Machine-learning estimates, not calculations

| compound | system | theory | binding energy (attraction positive) for B_Mg(+1) + N_i(-1) → B_Mg–N_i(0) [eV] |
|---|---|---|---|
| rock-salt MgO | B on Mg's site next to interstitial N | ML-predicted HSE06 | 2.71 |